Compound & Functional & Valence band offset ΔE_v (positive if lower in the substrate) [eV] \\
\hline
Cu₂ZnSnSe₄(100) (I4̄)/YAlO₃(100) (Pnma) interface & ML-r2SCAN+rVV10 with HSE06 band edges & 3.1 \\
Ama2 Sr2SnS4(100) on P21/m ZrS3(001) & ML-r2SCAN+rVV10 with HSE06 band edges & 0.9 \\
P4mm PbTiO3(100) on I41/a SrMoO4(101), fit 2 & ML-r2SCAN+rVV10 with HSE06 band edges & 2.0 \\
PbS(100) (Fm3̄m)/Y₂Si₂O₇(110) (C2/m) interface & ML-r2SCAN+rVV10 with HSE06 band edges & 3.3 \\